Estimates, from a fitted model

ML-estimated high-frequency permittivity:
cesium strontium bromide Cs$_3$SrBr$_5$ 2.7
lithium tin sulfide Li$_2$SnS$_6$ 5.8
strontium arsenide 7.9
GeP$_2$S$_6$ 5.2
Y$_3$W$_2$CCl$_{17}$ 3.5
yttrium strontium oxide Y$_2$Sr$_2$O$_7$ 3.5
potassium hafnium fluoride KHf$_2$F$_9$ 2.0
B$_{0.2}$Ga$_{0.8}$VO$_4$ 3.7
hexagonal aluminum indium nitride Al$_{0.51}$In$_{0.49}$N [P6$_3$mc] 5.0
antimony phosphide 24
orthorhombic barium iron selenide Ba$_2$FeSe$_3$ [Pnma] 6.2
aluminum indium oxide AlInO$_3$ 3.5
NaCu0.51Sn1.49O4 3.6
GaSi$_2$PO$_8$ 2.4
potassium indium holmium bromide K$_{2.99}$In$_{0.01}$Ho$_2$Br$_9$ 3.0
AgGeBr3 4.7
Al$_{0.64}$In$_{0.1222}$Ga$_{0.0078}$P$_{0.23}$N 4.4
barium titanium oxide Ba$_4$Ti$_3$O$_{10}$ 4.7
praseodymium molybdenum oxide Pr$_6$Mo$_{10}$O$_{39}$ 3.8
TaRuAs 16
strontium beryllium antimonide SrBe$_2$Sb$_2$ 10
europium bismuth vanadium sulfide Eu$_2$BiVS$_7$ 9
Cs6V2Hg3O11 3.4
Ca$_9$P$_3$PbCl$_{11}$ 4.2
NdNb0.4Ta0.6O4 4.6
Cd0.97Al0.03Cr2Se3.88 8
aluminum tantalum silver oxide AlTa$_2$AgO$_7$ 4.6
Al2Ga2BAs5 10
erbium thallium silver telluride Er$_3$Tl$_6$Ag$_5$Te$_{10}$ 11
tungsten triselenide 10
cubic mercury nickel sulfide HgNi$_2$S$_4$ [Fd$\bar{3}$m] 12
manganese mercury telluride MnHgTe$_2$ 10